Estimates, from a fitted model

Table. ML-estimated band-gap energy [eV].
Y<sub>3</sub>W(ClO<sub>2</sub>)<sub>3</sub> = 3.67
Ga<sub>2</sub>Se<sub>0.09</sub>Te<sub>2.91</sub> = 1.11
La<sub>1.92</sub>Ce<sub>0.08</sub>Ga<sub>0.33</sub>SbS<sub>5</sub> = 1.84
CsS<sub>12</sub>Sb<sub>5</sub>Sr<sub>4</sub> = 1.95
TmPdBi = 0.06
ZnAl<sub>2</sub>Te<sub>2</sub>S<sub>2</sub> = 2.95
ErNi₀.₉₃₁₂Fe₀.₀₂₈₈Sb = 0.17
Eu0.005Bi0.995PO4 = 4.08
Tl2ZnCl4 = 4.14
Ba<sub>3</sub>Dy<sub>2</sub>As<sub>0.2</sub>P<sub>3.8</sub>S<sub>16</sub> = 3.21
In1.94Sn0.06O3.021 = 3.59
Zn<sub>6</sub>S<sub>5</sub>F<sub>2</sub> = 2.89
Mn<sub>2</sub>ZnMoO<sub>6</sub> = 2.04
Pr<sub>2</sub>TiCuO<sub>6</sub> = 1.73
Na<sub>2</sub>CdSiRh<sub>2</sub>S<sub>7</sub> = 1.82
Cu<sub>0.9</sub>AlLi<sub>0.1</sub>S<sub>2</sub> = 3.29
Ga4Te3 = 1.06
Zr<sub>0.6</sub>Ti<sub>0.4</sub>O<sub>2</sub> (C2/m) = 3.58
Cu<sub>3</sub>Bi<sub>6</sub>S<sub>10</sub>Cl = 0.77
Gd<sub>4</sub>InSbS<sub>9</sub> (Aea2) = 2.20
PrAl₇Sb₃As₄P = 1.11
Cs2Hg0.95Zn0.05Ge3Se8 (P212121) = 2.13
Ne0.99Ta0.01 = 17.19
Bi<sub>12</sub>VO<sub>20</sub> = 3.00
AsNCl<sub>2</sub> = 3.90
K2ZnHfF5.6Cl0.4 = 6.30
SiPdO<sub>3</sub> = 2.73
HfS1.68Te0.32 = 1.12
CrGe2SbO6 = 2.18
SrZn2Cd3As4 = 0.62
Rb<sub>2</sub>Sb<sub>8</sub>Se<sub>13</sub> = 1.18
DyHO<sub>2</sub> (Pnma) = 5.50